Machine-learning estimates.

ML-DFT (r2SCAN) gives a neutral vacant lanthanum site in LaTaO₄ (lanthanum tantalate) [P2₁/c] (La-rich chemical potentials) a total moment difference (final − initial) of 1.00 μB.
ML-r2SCAN+rVV10 gives a cubic niobium carbide (100)/cubic cadmium oxide (100) junction a minimum interfacial distance of 2.09 angstrom.